Properties predicted by machine learning

According to ML-r²SCAN+rVV10 with HSE06 band edges, monoclinic TiO(001) on top of monoclinic LuTaO<sub>4</sub>(010) (remark: this method failed a lab check) has an electron barrier of 0.79 eV.
According to ML-r²SCAN+rVV10 with HSE06 band edges, P4/mmm CuAu(110) on Fm-3m BaO(100), fit 2 (remark: this method failed a lab check) has an electron barrier of 1.32 eV.
According to ML-r²SCAN+rVV10 with HSE06 band edges, P63/mmc Ti2AlC(0001) on Pnma SrZrO3(010) (remark: this method failed a lab check) has an electron barrier of 0.78 eV.
According to ML-r²SCAN+rVV10 with HSE06 band edges, fcc Cu(100) on top of α-Ge<sub>3</sub>N<sub>4</sub>(10-10) (remark: this method failed a lab check) has an electron barrier of 2.14 eV.
According to ML-r²SCAN+rVV10 with HSE06 band edges, P6/mmm HfB2(10-11) on Fm-3m Na2S(110), fit 3 (remark: this method failed a lab check) has an electron barrier of 0.40 eV.
According to ML-r²SCAN+rVV10 with HSE06 band edges, Cmcm YSi(001) on C2221 Y3TaO7(110) (remark: this method failed a lab check) has an electron barrier of 0.72 eV.
At the ML-r²SCAN+rVV10 with HSE06 band edges level, bcc Cr(110) on top of cubic NaF(100) (remark: this method failed a lab check) shows an electron barrier of 2.73 eV.
At the ML-r²SCAN+rVV10 with HSE06 band edges level, tetragonal Ta<sub>2</sub>Si(101) on top of tetragonal AgAlS<sub>2</sub>(103) (remark: this method failed a lab check) shows an electron barrier of 1.36 eV.
At the ML-r²SCAN+rVV10 with HSE06 band edges level, orthorhombic PtGe<sub>2</sub>(101) on top of cubic Li<sub>3</sub>Sb(100) (remark: this method failed a lab check) shows an electron barrier of 0.96 eV.
According to ML-r²SCAN+rVV10 with HSE06 band edges, L12 NbRh<sub>3</sub>(100) on top of TlBiSe<sub>2</sub>(10-14) (R-3m) (remark: this method failed a lab check) has an electron barrier of -0.38 eV.
At the ML-r²SCAN+rVV10 with HSE06 band edges level, cubic LaTe(100) on top of hexagonal BeO(10-10) (remark: this method failed a lab check) shows an electron barrier of 3.93 eV.
According to ML-r²SCAN+rVV10 with HSE06 band edges, hexagonal Ti<sub>2</sub>GaC(0001) on top of rhombohedral TlBiTe<sub>2</sub>(0001) (remark: this method failed a lab check) has an electron barrier of -0.50 eV.
According to ML-r²SCAN+rVV10 with HSE06 band edges, Fd-3m ScNi2(111) on P63/mmc MoS2(0001) (remark: this method failed a lab check) has an electron barrier of 0.60 eV.
At the ML-r²SCAN+rVV10 with HSE06 band edges level, fcc Ag(111) on top of monoclinic As<sub>2</sub>Se<sub>3</sub>(010) (remark: this method failed a lab check) shows an electron barrier of 0.80 eV.
According to ML-r²SCAN+rVV10 with HSE06 band edges, hexagonal Ti<sub>2</sub>AlC(0001) on top of cubic ZnGa<sub>2</sub>O<sub>4</sub>(100) (remark: this method failed a lab check) has an electron barrier of 0.40 eV.
At the ML-r²SCAN+rVV10 with HSE06 band edges level, tetragonal W<sub>2</sub>B(101) on top of anti-Ruddlesden–Popper Ca<sub>4</sub>Bi<sub>2</sub>O(001) (remark: this method failed a lab check) shows an electron barrier of 0.57 eV.
According to ML-r²SCAN+rVV10 with HSE06 band edges, tetragonal TaO<sub>2</sub>(100) on top of rhombohedral ZnSnF<sub>6</sub>(01-12) (remark: this method failed a lab check) has an electron barrier of 0.44 eV.
At the ML-r²SCAN+rVV10 with HSE06 band edges level, cubic TmMg(100) on top of X<sub>1</sub>-La<sub>2</sub>SiO<sub>5</sub>(010) (remark: this method failed a lab check; 4f levels left out) shows an electron barrier of 1.19 eV.
According to ML-r²SCAN+rVV10 with HSE06 band edges, hexagonal Dy(10-10) on top of rock-salt HoN(100) (remark: this method failed a lab check; 4f levels left out) has an electron barrier of -0.32 eV.
According to ML-r²SCAN+rVV10 with HSE06 band edges, P63/mmc Hf(0001) on F-43m AlSb(111)A, fit 2 (remark: this method failed a lab check) has an electron barrier of 0.88 eV.
According to ML-r²SCAN+rVV10 with HSE06 band edges, fcc Au(100) on top of hexagonal BeO(10-10), lattice match 3 (remark: this method failed a lab check) has an electron barrier of 5.53 eV.
At the ML-r²SCAN+rVV10 with HSE06 band edges level, fcc Pt(100) on top of skutterudite IrAs<sub>3</sub>(100) (remark: this method failed a lab check) shows an electron barrier of 1.09 eV.
According to ML-r²SCAN+rVV10 with HSE06 band edges, cubic MgPd(100) on top of trigonal ZrSe<sub>2</sub>(0001) (remark: this method failed a lab check) has an electron barrier of 0.17 eV.
At the ML-r²SCAN+rVV10 with HSE06 band edges level, P-6m2 WC(11-20) on P-3m1 Ge2Sb2Te5(0001) (remark: this method failed a lab check) shows an electron barrier of 0.05 eV.
At the ML-r²SCAN+rVV10 with HSE06 band edges level, Pm-3m NiAl(110) on I4/mmm La2O2Te(102) (remark: this method failed a lab check) shows an electron barrier of 1.84 eV.
According to ML-r²SCAN+rVV10 with HSE06 band edges, hexagonal Ti<sub>2</sub>AlC(0001) on top of cubic InP(110) (remark: this method failed a lab check) has an electron barrier of 0.25 eV.
At the ML-r²SCAN+rVV10 with HSE06 band edges level, cubic MgPd(110) on top of monoclinic Pb<sub>2</sub>O<sub>3</sub>(10-1) (remark: this method failed a lab check) shows an electron barrier of 0.30 eV.
According to ML-r²SCAN+rVV10 with HSE06 band edges, cubic ScAs(100) on top of cubic BaSe(100) (remark: this method failed a lab check) has an electron barrier of 1.17 eV.
According to ML-r²SCAN+rVV10 with HSE06 band edges, Fm-3m ZrN(100) on Pm-3m CsAu(110) (remark: this method failed a lab check) has an electron barrier of -0.18 eV.
At the ML-r²SCAN+rVV10 with HSE06 band edges level, cubic Sc<sub>3</sub>InN(110) on top of rock-salt LiF(100) (remark: this method failed a lab check) shows an electron barrier of 4.00 eV.
At the ML-r²SCAN+rVV10 with HSE06 band edges level, monoclinic MoO<sub>2</sub>(10-1) on top of orthorhombic ScAlO<sub>3</sub>(100) (remark: this method failed a lab check) shows an electron barrier of 3.14 eV.
According to ML-r²SCAN+rVV10 with HSE06 band edges, P63/mmc Ti3Al(20-21) on P63mc CdS(10-10) (remark: this method failed a lab check) has an electron barrier of 0.08 eV.